Surrogate-model predictions for known or invented materials

## tetragonal V4W3 (space group I4/mmm)
ML-DFT-r2SCAN results
small-sphere absorption in water over the 700–1350 nm range: 4.81 μm²/μm³

## PaNi2Pd3 (space group Cmmm)
ML-DFT-r2SCAN results
small-sphere absorption in water over the 700–1350 nm range: 3.66 μm²/μm³

## YCu3Pd2 (space group P6/mmm)
ML-DFT-r2SCAN results
small-sphere absorption in water over the 700–1350 nm range: 4.87 μm²/μm³

## cubic MgYScAu (space group F-43m)
ML-DFT-r2SCAN results
small-sphere absorption in water over the 700–1350 nm range: 8.37 μm²/μm³

## orthorhombic VPt4Al (space group Cmmm)
ML-DFT-r2SCAN results
small-sphere absorption in water over the 700–1350 nm range: 3.76 μm²/μm³

## orthorhombic Ge3Ir2Ga4 (space group Cmm2)
ML-DFT-r2SCAN results
small-sphere absorption in water over the 700–1350 nm range: 4.57 μm²/μm³

## tetragonal BaAuAl2Ga (space group I4mm)
ML-DFT-r2SCAN results
small-sphere absorption in water over the 700–1350 nm range: 6.24 μm²/μm³

## trigonal Ti8Fe4Cu3Tc (space group P-3m1)
ML-DFT-r2SCAN results
small-sphere absorption in water over the 700–1350 nm range: 5.04 μm²/μm³

## tetragonal CuPdAs (space group P4/nmm)
ML-DFT-r2SCAN results
small-sphere absorption in water over the 700–1350 nm range: 5.75 μm²/μm³

## trigonal LaSn2 (space group P-3m1)
ML-DFT-r2SCAN results
small-sphere absorption in water over the 700–1350 nm range: 4.98 μm²/μm³

## tetragonal In2Cu2IrPd18Pt4 (space group P4mm)
ML-DFT-r2SCAN results
small-sphere absorption in water over the 700–1350 nm range: 2.94 μm²/μm³

## orthorhombic BaIrBi2 (space group Cmcm)
ML-r2SCAN+rVV10 results
small-sphere absorption in water over the 700–1350 nm range: 6.84 μm²/μm³

## La8IrN3Te4 (space group R-3m)
ML-r2SCAN+rVV10 results
small-sphere absorption in water over the 700–1350 nm range: 9.5 μm²/μm³

## triclinic Ta5Nb3PtW3 (space group P1)
ML-DFT-r2SCAN results
small-sphere absorption in water over the 700–1350 nm range: 3.49 μm²/μm³

## Ba4Zr2GeAu5 (space group Immm)
ML-DFT-r2SCAN results
small-sphere absorption in water over the 700–1350 nm range: 7.03 μm²/μm³

## cubic ZrPd3Zn2 (space group Pm-3m)
ML-DFT-r2SCAN results
small-sphere absorption in water over the 700–1350 nm range: 6.64 μm²/μm³

## hexagonal Sr4AuBiO (space group P6_3/mmc)
ML-r2SCAN+rVV10 results
small-sphere absorption in water over the 700–1350 nm range: 8.6 μm²/μm³

## orthorhombic NbZnAl (space group Cmce)
ML-DFT-r2SCAN results
small-sphere absorption in water over the 700–1350 nm range: 4.49 μm²/μm³

## Sc2IrSi (space group P21/m)
ML-DFT-r2SCAN results
small-sphere absorption in water over the 700–1350 nm range: 5.11 μm²/μm³

## Ag14Ge2Pd3S2O25 (space group R3)
ML-DFT-r2SCAN results
small-sphere absorption in water over the 700–1350 nm range: 10.1 μm²/μm³

## Sc4SiBiSe2 (space group P2/m)
ML-r2SCAN+rVV10 results
small-sphere absorption in water over the 700–1350 nm range: 6.13 μm²/μm³

## orthorhombic Y2MgIr3 (space group Cmmm)
ML-DFT-r2SCAN results
small-sphere absorption in water over the 700–1350 nm range: 4.66 μm²/μm³

## monoclinic V2AsNi9 (space group C2/m)
ML-DFT-r2SCAN results
small-sphere absorption in water over the 700–1350 nm range: 2.55 μm²/μm³

## trigonal BaCu2P4 (space group P-3)
ML-DFT-r2SCAN results
small-sphere absorption in water over the 700–1350 nm range: 4.15 μm²/μm³

## monoclinic SrCa2Mn3Ag2Ge4 (space group P2/c)
ML-DFT-r2SCAN results
small-sphere absorption in water over the 700–1350 nm range: 5.46 μm²/μm³

## Ca2IrGa3 (space group P63/mmc)
ML-DFT-r2SCAN results
small-sphere absorption in water over the 700–1350 nm range: 5.84 μm²/μm³

## trigonal Mg2TaPd5RuRhAu6 (space group P3m1)
ML-DFT-r2SCAN results
small-sphere absorption in water over the 700–1350 nm range: 3.95 μm²/μm³

## GeSnZn14 (space group Amm2)
ML-DFT-r2SCAN results
small-sphere absorption in water over the 700–1350 nm range: 1.65 μm²/μm³

## trigonal S2AuTe3 (space group P-3m1)
ML-DFT-r2SCAN results
small-sphere absorption in water over the 700–1350 nm range: 4.10 μm²/μm³

## hexagonal Ba3Ge5 (space group P6_3/mmc)
ML-DFT-r2SCAN results
small-sphere absorption in water over the 700–1350 nm range: 7.00 μm²/μm³

## TiCoPtSb (space group F-43m)
ML-DFT-r2SCAN results
small-sphere absorption in water over the 700–1350 nm range: 2.81 μm²/μm³

## Mg2RhRu3Sb4 (space group P-4m2)
ML-DFT-r2SCAN results
small-sphere absorption in water over the 700–1350 nm range: 5.87 μm²/μm³